Estimates, from a fitted model

For each compound: ML-estimated lattice constant a [ångströms]; ML-estimated Debye temperature Θ_D [K]; ML-estimated bulk modulus K [gigapascals]
cubic Nb$_3$Ga$_{0.73}$Sn$_{0.27}$ (Pm$\bar{3}$n), 5.495 280 180
tetragonal CaC$_2$Ga$_2$ (I4/mmm), 3.549 549 110
tetragonal Ce$_5$Al$_4$Br$_4$ (I4/mcm), 7.56 223 47
cubic Fe$_{2.85}$Ni$_{0.15}$Ge (Pm$\bar{3}$m), 4.799 386 140
cubic Sc$_2$Ni$_6$B (Fm$\bar{3}$m), 8.98 435 180
I4/mmm Sr1.25Ca0.75MnO2Cu1.5S2, 3.973 301 75
cubic CoMnCrGa$_{0.2}$Al$_{0.8}$ (Fm$\bar{3}$m), 6.40 488 160
Fd-3m Pt$_2$Co$_{20}$Ce, 8.91 377 170